At the ML-r²SCAN+rVV10 level, F-43m ZnS(110) on a P6_3/mmc NiSb(10-10) substrate (remark: this method failed a lab check) shows a work of interfacial separation of 0.49 J/m^2.